Estimates for ideal, clean interfaces

Crystal  Functional  Remark  Work of separation [J/m²]
MoB₂(01-12) grown on CdBr₂(0001) [4H polytype]  ML-predicted r2SCAN+rVV10  this method failed a lab check: work of separation  0.65
NbTe₄(100) grown on Ir(111)  ML-predicted r2SCAN+rVV10  -  1.68
Pm-3m Ni3Si(110) on P41212 SiO2(101)  ML-predicted r2SCAN+rVV10  this method failed a lab check: work of separation  2.5
NbGe₂(0001) grown on TbZn(111)  ML-predicted r2SCAN+rVV10  -  3.05
SnO₂(110) grown on CuPN₂(110)  ML-predicted r2SCAN+rVV10  -  1.59
PrScO₃(001) grown on Ga₂AsP(112) [zincblende (110)]  ML-predicted r2SCAN+rVV10  -  1.38
Ir₃Ge₇(110) grown on Ni₃Se₂(10-11)  ML-predicted r2SCAN+rVV10  -  1.59
Na(100) grown on RbTmO₂(10-11)  ML-predicted r2SCAN+rVV10  this method failed a lab check: work of separation  0.51
Y₃TaO₇(010) grown on K₂Se₃(010)  ML-predicted r2SCAN+rVV10  -  0.97
Pd₅B₂(100) grown on ScAl₃N₄(010) [wurtzite (11-20)]  ML-predicted r2SCAN+rVV10  this method failed a lab check: work of separation  2.24
Fd-3m HfMo2(110) on Pbam Ti9Se2(010)  ML-predicted r2SCAN+rVV10  -  3.42
Cu₆Sn₅(100) grown on Ni(110)  ML-predicted r2SCAN+rVV10  -  3.29
P63/mmc Ru(0001) on R-3m Th3N4(0001)  ML-predicted r2SCAN+rVV10  this method failed a lab check: work of separation  2.1
BAs(110) grown on BaMg₂Bi₂(0001)  ML-predicted r2SCAN+rVV10  -  0.65
LaPd₃(100) grown on PdHg(101)  ML-predicted r2SCAN+rVV10  -  2.57
Ba₃GeO(010) grown on Ge₂ON₂(110)  ML-predicted r2SCAN+rVV10  -  2.68
TaO₂(100) grown on Al₅C₃N(0001)  ML-predicted r2SCAN+rVV10  this method failed a lab check: work of separation  1.08
CuAu(001) grown on TiSi₂(010) (Fddd)  ML-predicted r2SCAN+rVV10  -  3.24
Fm-3m Rb2Se(110) on R-3m CaCN2(11-20)  ML-predicted r2SCAN+rVV10  -  0.72
K₃OI(100) grown on Y₂MoO₆(010)  ML-predicted r2SCAN+rVV10  -  1.55
Co₂B(101) grown on NbP(103)  ML-predicted r2SCAN+rVV10  -  3.35
TiO₂(100) (P4₂/mnm) grown on NdS₂(100)  ML-predicted r2SCAN+rVV10  -  0.66
Ir₂Si(010) grown on Pd₅B₂(100)  ML-predicted r2SCAN+rVV10  -  3.79
ScSe(100) grown on SrNb₄O₆(001)  ML-predicted r2SCAN+rVV10  -  1.11